Surrogate-model predictions

1. tetragonal V8N(100) grown on cubic Rb2Te(110): surrogate r2SCAN+rVV10 (remark: this method failed a lab check: work of separation) work of separation per unit area 1.14 J/m^2
2. cubic SnTe(110) grown on orthorhombic HfGeTe4(010): surrogate r2SCAN+rVV10 work of separation per unit area 0.23 J/m^2
3. tetragonal Co2B(110) grown on orthorhombic Cu2GeTe3(121): surrogate r2SCAN+rVV10 work of separation per unit area 2.87 J/m^2
4. Fd-3m YPt2(110) on Pnma YCrO3(001): surrogate r2SCAN+rVV10 (remark: this method failed a lab check: work of separation) work of separation per unit area 2.17 J/m^2
5. orthorhombic ScAlO3(100) grown on cubic AlAs(110): surrogate r2SCAN+rVV10 work of separation per unit area 0.9 J/m^2
6. P-3m1 Cs2PtC2(10-10) on P21 HfZrO4(102) [ferroelectric hafnia (210)]: surrogate r2SCAN+rVV10 work of separation per unit area 0.83 J/m^2
7. trigonal La2O2Se(0001) grown on hexagonal CdS(10-10): surrogate r2SCAN+rVV10 work of separation per unit area 0.88 J/m^2
8. ε-Ni3N(0001) grown on cubic Ge(110): surrogate r2SCAN+rVV10 (remark: this method failed a lab check: work of separation) work of separation per unit area 3.3 J/m^2
9. I41/amd Sn(101) on Cmcm Pd3S(001): surrogate r2SCAN+rVV10 work of separation per unit area 2.67 J/m^2
10. cubic GaAs(100) grown on cubic InP(110): surrogate r2SCAN+rVV10 work of separation per unit area 0.99 J/m^2
11. cubic V3Sb(110) grown on cubic HfO2(110): surrogate r2SCAN+rVV10 (remark: this method failed a lab check: work of separation) work of separation per unit area 3.03 J/m^2
12. hexagonal WC(10-11) grown on orthorhombic K2PtS2(011): surrogate r2SCAN+rVV10 (remark: this method failed a lab check: work of separation) work of separation per unit area 0.88 J/m^2
13. Pm-3n V3Ge(100) on I4/mmm Ca4Sb2O(001): surrogate r2SCAN+rVV10 (remark: this method failed a lab check: work of separation) work of separation per unit area 1.87 J/m^2
14. Pm-3m TiIr3(100) on Pm-3n Nb3Sn(100): surrogate r2SCAN+rVV10 work of separation per unit area 5.36 J/m^2
15. cubic LuMg(110) grown on cubic Ir(100): surrogate r2SCAN+rVV10 work of separation per unit area 5.39 J/m^2
16. hexagonal Re(0001) grown on tetragonal RbAlF4(001): surrogate r2SCAN+rVV10 (remark: this method failed a lab check: work of separation) work of separation per unit area 0.21 J/m^2
17. hexagonal Pd2Ge(11-21) grown on rhombohedral La4Ti3O12(01-12): surrogate r2SCAN+rVV10 (remark: this method failed a lab check: work of separation) work of separation per unit area 1.12 J/m^2
18. R-3m UO2F2(0001) on C2/c Nb2O5(100): surrogate r2SCAN+rVV10 work of separation per unit area 0.35 J/m^2
19. Pnnm OsAs2(101) on Fm-3m SrS(100): surrogate r2SCAN+rVV10 work of separation per unit area 0.77 J/m^2
20. fcc Cu(111) grown on L12 NbRh3(100): surrogate r2SCAN+rVV10 work of separation per unit area 4.04 J/m^2
21. orthorhombic LaRh(010) grown on cubic YPt3(100): surrogate r2SCAN+rVV10 work of separation per unit area 3.76 J/m^2
22. Mo(110) on a CeO2(110) (fluorite structure) substrate: surrogate r2SCAN+rVV10 (remark: this method failed a lab check: a work of adhesion's change between two substrates) interface separation energy 2.27 J/m^2
23. hexagonal Zn(10-10) grown on tetragonal SnO2(101): surrogate r2SCAN+rVV10 (remark: this method failed a lab check: work of separation) work of separation per unit area 1.24 J/m^2
24. triclinic HfZrO4(001) [baddeleyite (001)] grown on orthorhombic Bi2TeO5(100): surrogate r2SCAN+rVV10 work of separation per unit area 1.01 J/m^2